Estimates, from a fitted model

Columns: ML-estimated C_11 [GPa]; ML-estimated energy of formation [eV per atom]; ML-estimated T_m [K]
Na$_{3}$CrBr$_{6}$: 27.1, -1.51, 790
ErAl$_{9}$Fe$_{3.68}$Co$_{0.32}$Si$_{6}$: 252, -0.37, 1400
Cd$_{2.43}$Fe$_{0.47}$Ca$_{0.12}$Al$_{1.584}$Ga$_{0.396}$Si$_{3}$O$_{12}$: 261, -2.67, 1600
Li$_{0.7}$K$_{0.3}$F (space group Fm$\bar{3}$m, cubic): 88, -3.14, 1000
AlFePd$_{2}$: 176, -0.55, 1600
HfO: 399, -2.80, 2900
LaCu: 65, -0.15, 970
Mn$_{2.43}$Fe$_{0.47}$Ca$_{0.12}$Al$_{1.18}$N$_{0.8}$Ge$_{3}$O$_{12}$: 177, -2.07, 1400
Ni3.04Al0.88Ta0.068Pt0.012: 235, -0.40, 1500
Cr$_{3.55}$Pt$_{0.45}$: 333, 0.00, 1900
Na$_{5}$Mn$_{2}$F$_{9}$: 92, -2.99, 1000
W$_{3}$As$_{5.7}$Te$_{1.3}$: 217, -0.17, 1600
BSe (space group Fm-3m): 207, -0.29, 1300
MgGa4O7: 180, -2.43, 2000
KIn: 23.5, -0.22, 790
IrGe$_{2}$: 216, -0.29, 1400
Tb$_{2}$Zr$_{2}$O$_{7}$: 311, -3.84, 2500
PbMg$_{0.78}$Nb$_{0.22}$O$_{3}$: 187, -1.96, 1400
Na$_{0.99}$CdAg$_{0.01}$F$_{3}$: 116, -2.60, 1100
PO$_{2}$: 49.6, -2.17, 610
Hf$_{0.5}$Ti$_{0.5}$C$_{0.82}$: 427, -1.00, 3100
AlVO4: 253, -2.80, 1500
Cs$_{2}$AgCeBr$_{6}$: 36.1, -1.89, 940
Ca$_{0.88}$Sr$_{0.12}$TeO$_{4}$: 132, -2.05, 1700